# Estimates from a network trained on simulations for known or invented materials

With ML-DFT-r2SCAN, we obtain for Sr2NbN3 (space group Cmc2_1) a low-frequency dielectric constant of 11.4.

Calculations on MgSO3·5H2O(001) (space group Cm) (from the bulk band edges) with ML-DFT-r2SCAN yield an IP of 6.51 eV.